A fitted model's guesses for known or invented materials (not first-principles results).

compound	space group	method	unscreened plasma energy of free electrons [eV]
rhombohedral Ca₃Au₅	R-3c	ML-r2SCAN	4.03